Estimated by a model fitted to DFT

hexagonal SrAg₅(0001)/cubic CoAl(110) junction / ML-estimated r2SCAN+rVV10 / work of separation W_sep 2.39 J m-2
I41/amd Mo2N(100) on I4/mcm CoSn2(110) / ML-estimated r2SCAN+rVV10 / work of separation W_sep 2.41 J m-2
tetragonal NbTe₄(100)/tetragonal Y₂Ge₂O₇(001) junction / ML-estimated r2SCAN+rVV10 (remark: this method failed a lab check: work of separation) / work of separation W_sep 0.48 J m-2
Pm-3m ZrRh3(100) on P63/mmc Hf3Al3C5(0001) / ML-estimated r2SCAN+rVV10 / work of separation W_sep 4.66 J m-2